Neural-network predictions for possibly hypothetical materials (not calculations)

ML-r2SCAN predicts that Ba2Cu6Ge5 (space group P42/mnm) has a plasma frequency ω_p of 3.79 eV.

ML-r2SCAN gives orthorhombic Ga5InLa12 (space group Immm) a plasma frequency ω_p of 1.46 eV.

ML-r2SCAN gives orthorhombic AgCd2PdSmY2 (space group Cmcm) a plasma frequency ω_p of 3.19 eV.

ML-r2SCAN predicts that tetragonal NiPd6Zr (space group P4/mmm) has a plasma frequency ω_p of 3.50 eV.

ML-r2SCAN gives V10Ge4Pd2Pt9 (space group I4mm) a plasma frequency ω_p of 2.35 eV.

ML-r2SCAN gives rhombohedral Pd8ScY3 (space group R3m) a plasma frequency ω_p of 3.08 eV.

ML-r2SCAN predicts that tetragonal Cu6Ge2Sr (space group P4/mmm) has a plasma frequency ω_p of 5.48 eV.

ML-r2SCAN gives orthorhombic Ca4In6Ni18Y9Zn2 (space group Cmmm) a plasma frequency ω_p of 2.77 eV.